Values estimated by a neural network (not first-principles results):

With ML-DFT-r2SCAN, we obtain for tetragonal Sr2V2GaCu2Sn3 in P-4m2 a bulk modulus K of 64 GPa.